Estimates, from a fitted model

compound | ML-estimated energy gap [electronvolts]
Pr0.8Bi0.2FeO3: 1.94
rhodium bromide: 1.50
CsSn0.79Ge0.21Br3: 1.89
Rb0.75Cs0.25Br: 6.81
Ge0.01Si0.99 (Fd-3m, No. 227): 1.12
Ca3O12S2Si3: 6.38
NaPS2: 2.57
La0.99Pr0.01I3: 3.27
RbLaTe2O6: 3.70
Mo0.24W0.76S2: 2.07
Sr0.1Ca0.9In2O4: 3.93
RuS1.82Se0.1: 1.34
Bi5PO10: 3.21
AgP0.01CN0.99: 4.44
InV2YbO8: 3.35
Ho0.75Lu0.25N: 1.68
Yb2SrSe4: 1.81
As1.5C0.5O3: 4.46
Zr0.12Sb2Te2.88: 0.33
Sr3Se3FO8: 4.50
Mn3NbCa4O12: 1.41
TmAg3Se3: 1.05
trirubidium phosphide: 0.87
TbCrO2.7S0.3: 2.40